- cubic TiN(100)/orthorhombic InGaN$_2$(110) [wurtzite (10-10)] interface: ML-r2SCAN+rVV10 with HSE06 band edges (remark: this method failed a lab check) Φ$_{Bn}$ -0.3 eV